Approximate values from a learned model (not calculations)

Compound; Symmetry; Functional; Bulk modulus [GPa]
Sn7SbO16; Immm; ML-r2SCAN meta-GGA; 203
trigonal Ti3WGa2; P-3m1; ML-r2SCAN meta-GGA; 158
orthorhombic Sr2GaRhP2; Pmmm; ML-r2SCAN meta-GGA; 68
tetragonal NaTl4F5; I4/m; ML-r2SCAN+rVV10; 33.5
orthorhombic SrPtFe2; Pmma; ML-r2SCAN meta-GGA; 72
orthorhombic C15H9O; Fdd2; ML-r2SCAN+rVV10; 14.0
orthorhombic Li2Zr2AsS2N; Pnma; ML-r2SCAN+rVV10; 74
tetragonal AcScSb; P4/nmm; ML-r2SCAN meta-GGA; 56
monoclinic SrNp3Fe3Ni2O15; C2/c; ML-r2SCAN+U+rVV10; 164
orthorhombic Sr2CaP4; Fdd2; ML-r2SCAN+rVV10; 49.5
Ba2ZnHfTe5; Cmc21; ML-r2SCAN meta-GGA; 30.0
monoclinic Rb2AlCu2PS5; Cm; ML-r2SCAN meta-GGA; 30.9
tetragonal Y2MgIn5; I4/mmm; ML-r2SCAN meta-GGA; 59
monoclinic C24H30CdN4O10S2; C2; ML-r2SCAN+rVV10; 16.9
monoclinic ThInSnSb; P2_1/m; ML-r2SCAN meta-GGA; 67
cubic HfRh2Pr; Fm-3m; ML-r2SCAN meta-GGA; 139
RhSnSbO6; Cmmm; ML-r2SCAN meta-GGA; 219
monoclinic NaLi2TaSi4O12; C2; ML-r2SCAN meta-GGA; 87
orthorhombic SnPtLi2; Cmcm; ML-r2SCAN meta-GGA; 73
orthorhombic Y4InGa3Cu2Se11; Cmcm; ML-r2SCAN+rVV10; 61
tetragonal CaMg2In2; I4/mmm; ML-r2SCAN+rVV10; 42.0
Zr2CuGe4; R32; ML-r2SCAN meta-GGA; 122
orthorhombic Lu3TaO7; Pnma; ML-r2SCAN meta-GGA; 168
orthorhombic BaSr2Au; Cmce; ML-r2SCAN meta-GGA; 15.7